Machine-learning estimates, not calculations

{"formula": "monoclinic HZO", "sg": "Pc", "case": "Sc–Y defect pair (Sc(Hf)–Y(Hf)), an ordered alloy", "xc": "ML-hybrid DFT (HSE06)", "remark": "shallow levels aren't counted", "transition level above valence band (+2/+1) [eV]": 0.42}